Machine-learning estimates, not calculations

Formula & Space group & Case & Theory & Result \\
\hline
CuAu-I ordered InGaAs2 & P-4m2 & P_In-Si_In complex, an ordered alloy & ML-predicted HSE06 & binding energy (positive if they attract) (P_In(+1) + Si_In(+1) → P_In–Si_In(+2)) -0.13 eV \\
crystalline InGaZnO4, with Ga and Zn ordered in rows & - & complex of Ta substituting for In and interstitial O & estimated HSE06 & charge-conserving binding energy for Ta_In(+2) + O_i(-2) → Ta_In–O_i(0) 2.01 eV \\